Surrogate-model predictions

formula, functional, remark, work of separation [J/m²]
hexagonal La(0001) on a Ga₃PO₇(112̄0) substrate, estimated r2SCAN+rVV10, this method failed a lab check: work of separation, 3.65
Ag₂SiO₃(001) on a SnS₂(0001) substrate, estimated r2SCAN+rVV10, -, 0.42
InN(101̄0) on an InS(101) substrate, estimated r2SCAN+rVV10, -, 1.35
CuAu(110) on a TiH₂(101) substrate, estimated r2SCAN+rVV10, -, 2.15
Y₂C(0001) on a Mo(110) substrate, estimated r2SCAN+rVV10, -, 3.11
SiC₂N₄(110) on an AgAlTe₂(101) substrate, estimated r2SCAN+rVV10, -, 0.54
MgBe₂N₂(0001) on a B₆P(011̄2) substrate, estimated r2SCAN+rVV10, -, 2.42
TiAl(110) on a ScAuSn(100) substrate, estimated r2SCAN+rVV10, this method failed a lab check: work of separation, 2.45
Mg(101̄0) on a Re(0001) substrate, estimated r2SCAN+rVV10, -, 2.78
Fd-3m LaRu2(111) on P4/mmm FePt(101), estimated r2SCAN+rVV10, -, 3.03
CsAgO(100) on a CaSnF₆(011̄2) substrate, estimated r2SCAN+rVV10, -, 0.76
Ni(100) on a BiOBr(001) substrate, estimated r2SCAN+rVV10, this method failed a lab check: work of separation, 0.8
Im-3m Na(110) on Pm-3m FeRh(111), estimated r2SCAN+rVV10, -, 1.6
bcc W(100) on an YbSi₂(101̄1) substrate, estimated r2SCAN+rVV10, -, 3.89
CuTe(001) on a TaMoN(001) substrate, estimated r2SCAN+rVV10, -, 1.1
Pd₂Si(0001) on a Hf₃AlN(001) substrate, estimated r2SCAN+rVV10, -, 3.74
HgF₂(110) on a NaLuS₂(101̄4) substrate, estimated r2SCAN+rVV10, -, 1.51
ZrIr₃(111) on a Mo₅Ge₃(110) substrate, estimated r2SCAN+rVV10, -, 4.61
Im-3m W(100) on Fm-3m PbSe(111), estimated r2SCAN+rVV10, this method failed a lab check: work of separation, 2.68
Pm-3m LuPd(110) on I4/mcm Ni2B(101), estimated r2SCAN+rVV10, -, 3.95
MgSiN₂(100) on a 4H SiC(101̄0) substrate, estimated r2SCAN+rVV10, -, 2.82
Ta(110) on a Cr₃C₂(001) substrate, estimated r2SCAN+rVV10, -, 5.78
P4/mmm BaNb7O9(001) on Fm-3m YSb(100), estimated r2SCAN+rVV10, -, 1.45
hexagonal CdS(0001)A on a ZnTe(111)A substrate, estimated r2SCAN+rVV10, -, 0.7
Fm-3m Rh(100) on P4/nmm LaOF(100), estimated r2SCAN+rVV10, this method failed a lab check: work of separation, 1.15
Fm-3m Rb2Te(110) on I4/mcm SrS2(112), estimated r2SCAN+rVV10, -, 0.75
P-6m2 WC(10-11) on Pm-3m ScRh3(110), estimated r2SCAN+rVV10, -, 4.99
In(101) deposited on Li₃PO₄(110), estimated r2SCAN+rVV10, this method failed a lab check: a work of adhesion's change between two substrates, 0.33
V₅Si₃(101) on a Pt₃Si(110) substrate, estimated r2SCAN+rVV10, -, 4.07
NiSb(0001) on a V₂GaC(0001) substrate, estimated r2SCAN+rVV10, -, 4.37
HoRh(100) on an YGe₃(001) substrate, estimated r2SCAN+rVV10, -, 3.6
Zr₂Ni(110) on a Si(111) substrate, estimated r2SCAN+rVV10, this method failed a lab check: work of separation, 3.88